# Output of a DFT surrogate

the BaSiO3 (010) surface in P2_1/c, monoclinic (from the bulk band edges) was studied in ML-r²SCAN, where its electron affinity χ equals -0.65 eV.
Within ML-r2SCAN+rVV10, the C20H12Be3N14S6 (11-1) surface in P-1, triclinic (from the bulk band edges) is found to have an electron affinity χ of 3.90 eV.
the NiSe2 (110) surface in Pa-3, cubic (from the bulk band edges) was studied in ML-HSE, where its electron affinity χ equals 4.43 eV.
The (111) surface of CuCoAlO4 in P4122 (from the bulk band edges) was studied in ML-HSE, where its electron affinity χ equals 4.59 eV.
Within ML-HSE, the (100) surface of BiIn2GaTe6 in P21/m (from the bulk band edges) is found to have an electron affinity χ of 4.32 eV.
Within ML-HSE, the KLi2FeO3 (001) surface in Pnma, orthorhombic (from the bulk band edges) is found to have an electron affinity χ of -0.15 eV.
Within ML-HSE, the BaS3 (201) surface in P-42_1m, tetragonal (from the bulk band edges) is found to have an electron affinity χ of 2.77 eV.
Within ML-r²SCAN, the Sr2ZnSeO6 (10-14) surface in R-3, rhombohedral (from the bulk band edges) is found to have an electron affinity χ of 4.94 eV.
the In7LuP8 (110) surface in F-43m, cubic (from the bulk band edges) was studied in ML-HSE, where its electron affinity χ equals 4.01 eV.
Within ML-HSE, the Sr3Gd4O9 (02-27) surface in R32, rhombohedral (from the bulk band edges) is found to have an electron affinity χ of 0.40 eV.
Within ML-HSE, the MgAs2O6 (110) surface in C2/c, monoclinic (from the bulk band edges) is found to have an electron affinity χ of 4.15 eV.
the SrBiO3 (001) surface in P2_1/m, monoclinic (from the bulk band edges) was studied in ML-r2SCAN+U, where its electron affinity χ equals 3.67 eV.
Within ML-r2SCAN+rVV10, the Sr3GeO (101) surface in I4/mcm, tetragonal (from the bulk band edges) is found to have an electron affinity χ of 2.04 eV.
Within ML-HSE, the (111) surface of Ba2GdPaO6 in Fm-3m (from the bulk band edges) is found to have an electron affinity χ of -0.63 eV.
The (0001) surface of Cr2SbF9 in P-3m1 (from the bulk band edges) was studied in ML-HSE, where its electron affinity χ equals 4.11 eV.
the AlGaP2 (100) surface in P-4m2, tetragonal (from the bulk band edges) was studied in ML-HSE, where its electron affinity χ equals 3.72 eV.
the Sr3PtScO6 (110) surface in C2/c, monoclinic (from the bulk band edges) was studied in ML-r2SCAN+U, where its electron affinity χ equals 1.32 eV.
Within ML-HSE, the Ac2AlFe4Ge6O18 (01-12) surface in R-3, rhombohedral (from the bulk band edges) is found to have an electron affinity χ of 2.83 eV.
Within ML-HSE, the Mg2Re2Te5 (0001) surface in R-3, rhombohedral (from the bulk band edges) is found to have an electron affinity χ of 4.01 eV.
Within ML-HSE, the C8H8Cu2Br8 (10-2) surface in P2_1/c, monoclinic (from the bulk band edges) is found to have an electron affinity χ of 4.28 eV.
the Sr3Se2Te (001) surface in Immm, orthorhombic (from the bulk band edges) was studied in ML-r2SCAN+rVV10, where its electron affinity χ equals 2.44 eV.
Within ML-r²SCAN, the Bi2NpO6 (210) surface in Pnnm, orthorhombic (from the bulk band edges) is found to have an electron affinity χ of 4.08 eV.
the Sr2SnGeAs4 (001) surface in I-4, tetragonal (from the bulk band edges) was studied in ML-HSE, where its electron affinity χ equals 3.09 eV.
Within ML-HSE, the BiCoMn2O6 (11-21) surface in P3, trigonal (from the bulk band edges) is found to have an electron affinity χ of 4.19 eV.